crystal, symmetry, system, functional, remark, result
Li9AsO3, Pm-3m, -, ML-r2SCAN, -, static dielectric constant ε0 13.2
Zr2Pt21As6, Fm-3m, "neutral platinum monovacancy, Pt-rich growth conditions", ML-r2SCAN, -, E_f 0.02 eV
amorphous Ba44.9Hf3.4O51.7, -, -, ML-r2SCAN, a learned potential made the glass, static relative permittivity εr 17.7
interface between TaRe and amorphous Al2O3, -, -, ML-r2SCAN, a learned potential made the glass; this method failed a lab check, eWF 3.96 eV
Mo2N(001)/Se(10-10), -, -, ML-r2SCAN+rVV10, this method failed a lab check, work of separation W_sep 2.66 J/m²
complex perovskite Ca3MgNb2O9, -, -, ML-r2SCAN, -, K0 152 GPa
HfIn8Cu8Ge7S32, I-4, -, ML-r2SCAN, -, static dielectric constant ε0 10.9
In2Se3, Cc, Mg on In's site, ML-r2SCAN+rVV10 with HSE06 band edges, further charges may be stable, (0/1-) charge transition level above the VBM 0.27 eV
Cu2MoO4, Fddd, N on O's site, ML-r2SCAN with HSE06 band edges, further charges may be stable, (0/1-) charge transition level above the VBM 0.86 eV
Cu(111)/single-layer InSe contact, -, -, ML-r2SCAN+rVV10 with HSE06 band edges, this method failed a lab check, n-SBH 0.23 eV
"InAs/Cd0.3125Mg0.6875S heterostructure, strained to InAs0.8125P0.1875 (001)", -, -, ML-HSE06 with spin–orbit coupling, this method failed a lab check, conduction-band offset (Cd0.3125Mg0.6875S minus InAs) 1.01 eV
La4N2Te2Se, C2/m, (010) surface, ML-r2SCAN, -, surface formation energy 0.77 J/m²
NiPt3Ga4(0 1 2), P21/m, -, an ML model of the study of adsorption in HSE06+D4 (starting from r2SCAN's structures), -, adsorption energy of hydrogen from HSE06 with the D4 dispersion correction -0.52 eV
amorphous Ca36.1Ba16.2O38.1N9.5, -, -, ML-r2SCAN+rVV10, a learned potential made the glass, per-atom formation energy -2.33 eV/atom
AgZn2InTe4, I-42m, interstitial H, "an ML model of the study of a defect (r2SCAN, against HSE06's band edges)", further charges may be stable, mid-gap defect formation energy in the most favourable chemical-potential limit 1.90 eV
Zr6InTe2, P-62m, -, ML-r2SCAN, -, ΔEf -0.57 eV/atom